Source of all values: a machine-learned model estimating the named method's output, not calculations or measurements. Some random noise has been added.

For the In(101)/TaN-ended ε-Fe2N-type Ta2N(-12-11) junction incorporating 0.27 ML of H (remark: not checked against measurements), we find the ML-predicted r2SCAN work of adhesion (energy per area to part the interface into relaxed surfaces, leaving the impurity where the energy is lower) to be 1.8 J/m².
The ML-predicted r2SCAN+rVV10 prediction for the work of separation (relaxed, with the impurity staying on whichever surface gives the lower energy) of the Cu(001)/baddeleyite-type ZrO2(-111) interface after the addition of a sheet density of 5.6e14 H atoms per cm² (remark: this method failed a lab check: a work of adhesion's change between two substrates) is 1.0 J/m2.
ML-predicted r2SCAN+rVV10 puts the work of separation for Ta(110) deposited over 1.3e15 atoms/cm² of S on AlF3(11-20) (rhombohedral trifluoride structure) (remark: this method failed a lab check: a work of adhesion's change between two substrates) at 0.5 J/m².
Turning to Ag(111) on SiO2(001) (α-cristobalite structure) with O at a coverage of 0.85 ML between them (remark: this method failed a lab check: a work of adhesion's change between two substrates), the ML-predicted r2SCAN+rVV10 relaxed separation energy per unit area amounts to 2.0 J/m2.
Estimated relaxed film-substrate work of separation for Co(0001) in contact with fluorite-type CaF2(111) across an interface containing 7.9e14 atoms/cm² of F (remark: not checked against measurements) (ML-predicted r2SCAN): about 0.24 J/m².
Note that the ML-predicted r2SCAN+rVV10 relaxed interfacial work of separation for W(110) bonded to Sr-ended cubic perovskite-type SrVO3(001) with B at a dose of 1.3e15 cm^-2 in between (remark: this method has passed no lab check, and failed one on pairs that react) is 1.6 J/m2.
Property: impurity-modified work of separation; system: the Ni(001)/Pd-ended PdCoO2(0001) (delafossite structure) interface with O at a dose of 1.4e15 cm^-2 (remark: not checked against measurements); ML-predicted r2SCAN value: 2.50 J/m2.
If ML-predicted r2SCAN is used for the Ag(001)-on-rutile-type MgF2(110) interface carrying 12.1 atoms/nm² of H (remark: not checked against measurements), the resulting relaxed work of separation is about 0.00 J/m2.
Using ML-predicted r2SCAN+rVV10, we find that the relaxed adhesion energy (work per area to split the interface, minimized over which surface keeps the impurity) for the interface between Sb(0001) and CoSi2(111) (fluorite structure) containing an amount of Zr equivalent to 1 ML (remark: this method has passed no lab check, and failed one on pairs that react) is 2.4 J/m².
The work of adhesion (energy per area to part the interface into relaxed surfaces, leaving the impurity where the energy is lower) that ML-predicted r2SCAN assigns to the Cr(110)/Sn-ended 211 MAX-type Zr2SnC(0001) interface with Mn impurities at 9.2e14 cm⁻² (remark: not checked against measurements) is about 3.30 J/m².
If you need the work of separation (relaxed, with the impurity staying on whichever surface gives the lower energy) for the NiAl(110)/WB(112) (α-MoB structure) stack with 0.65 ML of Cl between the layers (remark: not checked against measurements), ML-predicted r2SCAN gives 0.5 J/m2.
Evaluating the relaxed work of separation (cost per unit area of detaching the film, with the impurity on the more favourable face) for CuPd(110) deposited over 0.57 ML of Mg on β-YF3-type YF3(001) (remark: this method failed a lab check: a work of adhesion's change between two substrates) with ML-predicted r2SCAN+rVV10 gives about 1.2 J/m2.
The work of separation after relaxation obtained with ML-predicted r2SCAN for Rh(001) in contact with fluorite-type CaF2(111) across an interface containing 0.40 ML of C (remark: not checked against measurements) is 0.1 J/m².
The interfacial work of separation (both surfaces relaxed, impurity retained by the one that binds it more strongly) that ML-predicted r2SCAN+rVV10 assigns to the Zr(0001)/TiSi(110) (FeB structure) junction incorporating C at a dose of 8.1e14 cm^-2 (remark: this method has passed no lab check, and failed one on pairs that react) is about 2.51 J/m².
In this work, the relaxed interfacial work of separation for Bi(0001) in contact with Mo-ended MoB2(0001) (rhombohedral MoB2 structure) across an interface containing a sheet density of 7.2e14 F atoms per cm² (remark: not checked against measurements) at the ML-predicted r2SCAN level is 0.2 J/m².
The ML-predicted r2SCAN value of the work of adhesion (energy per area to part the interface into relaxed surfaces, leaving the impurity where the energy is lower) for W(110) in contact with rock salt-type TiC(110) across an interface containing F impurities at 6.9e14 cm⁻² (remark: not checked against measurements) is 1.1 J/m².
This section concerns β-YF3-type YF3(010) covered first with 1.3e15 atoms/cm² of Mn and then with Rh(111) (remark: not checked against measurements), whose work of separation after relaxation in ML-predicted r2SCAN is 0.8 J/m2.
Density functional theory with ML-predicted r2SCAN+rVV10 puts the relaxed separation work (lower of the values for leaving the impurity on the film or on the substrate) for the Ni(111)/LaOBr(001) (matlockite structure) interface after the addition of a sheet density of 4.7e14 Cr atoms per cm² (remark: this method failed a lab check: a work of adhesion's change between two substrates) at about 0.3 J/m².
